Surrogate-model predictions

Within ML-estimated r²SCAN+rVV10, an Er(0001)/W2C(010) stack is found to have a W_sep of 4.4 J m-2.
Within ML-estimated r²SCAN+rVV10, a RuB2(001)/W5Si3(110) stack is found to have a W_sep of 4.82 J m-2.
Within ML-estimated r²SCAN+rVV10, a TbZn(100)/NbAu2(11-20) stack is found to have a W_sep of 3.54 J m-2.
an AuSn(0001)/GaSb(111)B stack was studied in ML-estimated r²SCAN+rVV10 (remark: this method failed a lab check: work of separation), where its W_sep equals 1.77 J m-2.
a Nb(110)/YAg(110) stack was studied in ML-estimated r²SCAN+rVV10, where its W_sep equals 2.73 J m-2.
Within ML-estimated r²SCAN+rVV10, a TaS2(0001)/PrMg2(110) stack is found to have a W_sep of 2.46 J m-2.
Within ML-estimated r²SCAN+rVV10, C2/m TaAs2(20-1) on P63/mmc Ru(0001) is found to have a W_sep of 3.51 J m-2.
Within ML-estimated r²SCAN+rVV10, a LaGa2(10-12)/VIr3(100) stack is found to have a W_sep of 3.67 J m-2.
a ZrH2(101)/Co2Si(100) stack was studied in ML-estimated r²SCAN+rVV10, where its W_sep equals 3.38 J m-2.
Within ML-estimated r²SCAN+rVV10, a Ti3O(10-10)/tetragonal MoO2(100) stack is found to have a W_sep of 3.42 J m-2.
Within ML-estimated r²SCAN+rVV10, a Hf2Ge(211)/AgCl(100) stack (remark: this method failed a lab check: work of separation) is found to have a W_sep of 1.93 J m-2.
Within ML-estimated r²SCAN+rVV10, a SrMoO4(112)/ZnAs(100) stack is found to have a W_sep of 0.53 J m-2.
a Ti2InN(0001)/AlP(110) stack was studied in ML-estimated r²SCAN+rVV10 (remark: this method failed a lab check: work of separation), where its W_sep equals 3.06 J m-2.
Within ML-estimated r²SCAN+rVV10, TiSi-terminated Ti5Si3(0001) with an AgMg(110) overlayer (remark: this method has passed no lab check, and failed one on pairs that react) is found to have a W_sep of 2.15 J m-2.
Ni(111) on ZrSi2(001) (C49 structure) was studied in ML-estimated r²SCAN+rVV10 (remark: this method has passed no lab check, and failed one on pairs that react), where its W_sep equals 3.97 J m-2.
a Sn(110)/NdHg(110) stack was studied in ML-estimated r²SCAN+rVV10, where its W_sep equals 1.69 J m-2.
Within ML-estimated r²SCAN+rVV10, a Ni3C(01-12)/TlI(010) stack (remark: this method failed a lab check: work of separation) is found to have a W_sep of 1.59 J m-2.
Within ML-estimated r²SCAN+rVV10, a Ta3Al2C(110)/SiO2(100) (P41212) stack (remark: this method failed a lab check: work of separation) is found to have a W_sep of 2.81 J m-2.
a Nb3B2(100)/Al(111) stack was studied in ML-estimated r²SCAN+rVV10, where its W_sep equals 3.75 J m-2.
a SrSn(010)/Nb5N6(10-12) stack was studied in ML-estimated r²SCAN+rVV10, where its W_sep equals 1.26 J m-2.
Within ML-estimated r²SCAN+rVV10, a Mg(0001)/cubic SrZrO3(110) stack (remark: this method failed a lab check: work of separation) is found to have a W_sep of 1.09 J m-2.
Within ML-estimated r²SCAN+rVV10, a Cu2GeTe3(010)/Te(10-10) stack (remark: this method failed a lab check: work of separation) is found to have a W_sep of 0.45 J m-2.
a Fe(100)/LiBr(110) stack was studied in ML-estimated r²SCAN+rVV10 (remark: this method failed a lab check: work of separation), where its W_sep equals 0.55 J m-2.
Within ML-estimated r²SCAN+rVV10, a Ru2B3(10-12)/MgPd(100) stack is found to have a W_sep of 3.31 J m-2.